Rough figures, taken from calculations and perturbed at random

approximate HSE06 run on orthorhombic Si2N2O, V_Si defect in the first coordination shell of a single N vacancy (remark: v_N–v_Si(-2) can rearrange into a lower defect; v_N–v_Si can rearrange into a lower defect; v_N(0) can rearrange into a lower defect; v_N can rearrange into a lower defect; the host may rearrange around v_Si(-2); v_Si can rearrange into a lower defect) finished: binding energy evaluated at mid-gap = 4.92 eV
approximate HSE06 run on A-La2O3, Al on La's site next to Si on La's site finished: binding energy (positive if they attract) (Fermi level at the conduction band's bottom) = -0.14 eV
approximate HSE06 run on monoclinic HfO2, N_i defect and one F atom in place of a host O atom side by side (remark: F_O–N_i can rearrange into a lower defect; N_i can rearrange into a lower defect) finished: binding energy when E_F lies at mid-gap = 0.33 eV
approximate HSE06 run on diamond-cubic Ge (Fd-3m), Si-on-Ge substitution as a nearest neighbour of the Ge vacancy finished: defect-pair binding energy for Si_Ge(0) + v_Ge(-3) → Si_Ge–v_Ge(-3) = -0.33 eV
approximate HSE06 run on β-Ga2O3, nearest-neighbor pair of a N atom occupying an O site and substitutional Li on the Ga sublattice finished: defect-pair binding energy for Li_Ga(-1) + N_O(+1) → Li_Ga–N_O(0) = 1.57 eV
approximate HSE06 run on 2H-AlN, Hf on Al's site next to Ti on Al's site finished: binding energy with pair and constituents neutral = 0.9 eV
approximate HSE06 run on cubic BN, C_B-O_N pair finished: binding energy (attraction positive) for C_B(0) + O_N(+1) → C_B–O_N(+1) = 1.57 eV
approximate HSE06 run on silicon, N_Si-S_Si pair finished: Fermi-level-dependent binding energy at mid-gap = 2.73 eV
approximate HSE06 run on α-Al2O3, nearest-neighbour configuration of N substituting for O and the Al monovacancy (remark: N_O–v_Al(-4) may not be converged; N_O–v_Al can rearrange into a lower defect; v_Al can rearrange into a lower defect) finished: energy lowering upon pairing, N_O(-1) + v_Al(-3) → N_O–v_Al(-4) = -1.49 eV
approximate HSE06 run on 3C-GaP, O on P's site next to Te on P's site (remark: the host may rearrange around O_P–Te_P(0)) finished: complex binding energy for total charge 0 = 1.31 eV
approximate HSE06 run on α-quartz SiO2, Mg_Si-Mg_Si complex (remark: Mg_Si–Mg_Si can rearrange into a lower defect; the host may rearrange around Mg_Si(0)) finished: complex binding energy, Mg_Si(0) + Mg_Si(0) → Mg_Si–Mg_Si(0) = 4.18 eV
approximate HSE06 run on wurtzite GaN (P63mc), Ca occupying one Ga site as a nearest neighbour of Si at a site normally held by Ga finished: binding energy (Fermi level at the conduction band's bottom) = 0.87 eV
approximate HSE06 run on beta-Si3N4 (P63/m), B on the Si sublattice next to substitutional P on the Si site finished: binding energy (positive if they attract) (B_Si(0) + P_Si(+1) → B_Si–P_Si(+1)) = 0.16 eV
approximate HSE06 run on monoclinic ZrO2 (P21/c), La substituting for Zr adjacent to a single Ca atom replacing Zr finished: binding energy at E_F = mid-gap = -0.47 eV
approximate HSE06 run on HfZrO4 (Pc), substitutional Ta on the Hf sublattice beside substitutional Ga on the Hf sublattice, an ordered alloy finished: binding energy (attraction positive) for Ga_Hf(0) + Ta_Hf(+1) → Ga_Hf–Ta_Hf(+1) = 0.51 eV
approximate HSE06 run on cuprite Cu2O, N on O's site next to Na on Cu's site finished: binding energy (positive if they attract) (N_O(-1) + Na_Cu(0) → N_O–Na_Cu(-1)) = -0.97 eV
approximate HSE06 run on 4H-SiC (P63mc), S substituting for C and substitutional As on the Si site on neighbouring sites finished: binding energy (positive if they attract) (As_Si(+1) + S_C(0) → As_Si–S_C(+1)) = 1.09 eV